Machine-learning estimates for known or invented materials:

ML-r2SCAN predicts that Al2Bi2Te3WO18 (space group P1, triclinic) has a hole mass of 2.29 mₑ.
ML-r2SCAN predicts that a-Fe61Co15B24 (remark: a learned potential made the glass) has a density of 7.46 g cm⁻³.
ML-r2SCAN+U predicts that W2Nb2O11 (space group P-1, triclinic) has an ε_s of 43.3.
ML-HSE06 gives non-crystalline As11Sb23Se35S31 (remark: a learned potential made the glass) an estimated E_g excluding tail states of 1.95 eV.
ML-r2SCAN predicts that Al13Ti16 (space group I-43m, cubic) has an estimated band gap E_g of 0.00 eV.
an ML model of the study of adsorption in HSE06 (starting from r2SCAN+rVV10's structures) gives a (21-30) slab of Ti4AlN3 (space group P63/mmc, hexagonal) a ΔE_O* (HSE06) of -2.57 eV.
ML-HSE06 gives Ba3AsO2N2F (space group C2/c) an estimated band gap E_g of 4.10 eV.
ML-HSE06 predicts that Cs4GeSe4 (space group P-43n, cubic) has an estimated band gap E_g of 3.15 eV.
ML-r2SCAN+U predicts that Al2TiO5 (space group I41/a) has a shear modulus G of 97 GPa.
ML-r2SCAN+rVV10 gives Sc2MnCe (space group R-3m, rhombohedral) a bulk modulus of 48.5 GPa.
ML-r2SCAN gives the amorphous zirconia/crystalline aluminum interface, with 7 O/nm² at the interface (remark: a learned potential made the glass) an unrelaxed W_sep of 3.57 J m-2.
ML-r2SCAN gives the (111) surface of Nb4TiPd (space group P4/mcc) a surface formation energy of 2.33 J m-2.